These calculated values have been blurred a little, so none is exact

Compound & Case & Method & Remark & Result \\
\hline
corundum (Al2O3) & complex of a substitutional calcium impurity at the aluminum site and a substitutional magnesium impurity at the aluminum site (Ca_{Al}–Mg_{Al}) & approximate HSE06 & - & transition level ε(−2/−1) measured from the VBM 1.95 eV \\
zinc-blende CSi & silicon-site vacancy (V_{Si}) & approximate HSE06 & v_Si(+1) can rearrange into a lower defect; v_Si can rearrange into a lower defect & transition level ε(0/+1) measured from the VBM 0.36 eV \\